{"compound": "orthorhombic RhLiGe", "space_group": "No. 63", "method": "ML-r2SCAN", "E_form [eV atom⁻¹]": -0.56}